Surrogate-model predictions

bixbyite indium oxide, pair made of a substitutional Nb impurity at the In site and a substitutional P impurity at the In site by ML-predicted HSE06 (remark: shallow levels aren't counted) -> Ec − ε(+4/+2) 0.67 eV
alpha-Al2O3 (R-3c), Be on Al's site next to interstitial F by ML-HSE06 (remark: shallow levels aren't counted) -> ε(0/−1) − Ev 1.93 eV
gallium arsenide (GaAs), interstitial vanadium diffusion, 3+ charge state by ML-estimated HSE06 -> migration barrier 1.34 eV
zinc telluride (ZnTe), interstitial Mn (Mnᵢ) diffusion, 1+ charge state by ML-estimated r2SCAN -> migration barrier 0.45 eV
zinc oxide (ZnO), pair made of a substitutional Cu impurity at the Zn site and a vanadium interstitial defect by estimated HSE06 (remark: shallow levels aren't counted) -> ε(+2/+1) − Ev 1.72 eV
silicon carbide (SiC) (F4̄3m), interstitial F (Fᵢ) diffusion, 3C, 1+ charge state by surrogate HSE06 -> migration barrier 2.72 eV
gallium oxide (Ga₂O₃) (C2/m), interstitial Au (Auᵢ) diffusion, β-phase, 1- charge state by ML-r2SCAN -> migration barrier 0.83 eV
hafnium oxide (HfO₂) (Pca2₁), interstitial In (Inᵢ) diffusion, polar orthorhombic, 1+ charge state by ML-r2SCAN -> migration barrier 1.63 eV
gallium nitride (GaN), pair made of a substitutional Ta impurity at the Ga site and a Ga interstitial by ML-predicted HSE06 (remark: shallow levels aren't counted) -> ε(+2/+1) − Ev 2.12 eV
rutile titanium dioxide (P4₂/mnm), pair made of a substitutional Be impurity at the Ti site and a substitutional Nb impurity at the Ti site by ML-predicted HSE06 (remark: shallow levels aren't counted) -> ε(−1/−2) − Ev 3.22 eV
silicon (Si), pair made of a substitutional Ca dopant and a Cr interstitial defect by ML-estimated HSE06 -> E_bind (Ca(Si) (q = -1) + Crᵢ (q = +1) → (Ca(Si)–Crᵢ) (q = 0), positive = bound) 1.34 eV
alpha-quartz silica, pair made of a substitutional K impurity at the Si site and a K interstitial defect by estimated HSE06 (remark: shallow levels aren't counted) -> ε(−1/−2) − Ev 3.67 eV
h-boron nitride (P6₃/mmc), pair made of a substitutional Al impurity at the B site and a substitutional Re impurity at the B site by ML-predicted HSE06 (remark: shallow levels aren't counted) -> Ec − ε(−1/−2) 0.39 eV
monoclinic zirconia (P2₁/c), pair made of a substitutional K impurity at the Zr site and a vacant Zr site by ML-HSE06 -> E_bind (Fermi energy at the conduction band edge, positive = bound) -0.98 eV
cuprous oxide (Cu₂O) (Pn3̄m), interstitial Al (Alᵢ) diffusion, cuprite, 1+ charge state by ML-r2SCAN -> migration barrier 0.9 eV
zinc-blende Si₀.₅Ge₀.₅ (F4̄3m), pair made of a substitutional As impurity at the Si site and a substitutional Bi impurity at the Ge site, ordered alloy structure by estimated HSE06 (remark: shallow levels aren't counted) -> ε(+2/+1) − Ev 0.69 eV
HfZrO4 (Pc), B on Zr's site next to Sb on Zr's site, an ordered alloy by estimated HSE06 -> E_bind (B(Zr) (q = 0) + Sb(Zr) (q = +1) → (B(Zr)–Sb(Zr)) (q = +1), positive = bound) 0.35 eV
HfSiO4 (I41/amd), Nb migration by the interstitial mechanism, zircon-type, charge +3 by estimated r2SCAN -> migration barrier 0.62 eV
wurtzite AlN (P63mc), Cl on N's site next to interstitial N by estimated HSE06 -> E_bind (neutral pair from neutral constituents, positive = bound) 3.74 eV
tetragonal rutile tin dioxide, pair made of a substitutional Fe impurity at the Sn site and a substitutional Na impurity at the Sn site by ML-predicted HSE06 -> E_bind (Fe(Sn) (q = 0) + Na(Sn) (q = -3) → (Fe(Sn)–Na(Sn)) (q = -3), positive = bound) 0.28 eV
fluorite calcium fluoride, pair made of a substitutional Ga impurity at the Ca site and a substitutional Zn impurity at the Ca site by surrogate HSE06 -> E_bind (neutral pair from neutral constituents, positive = bound) 0.41 eV
nickel disilicide (NiSi₂) (Fm3̄m), diffusion of Ni-site Li via Ni vacancies, fluorite-type by ML-estimated r2SCAN -> migration barrier 3.22 eV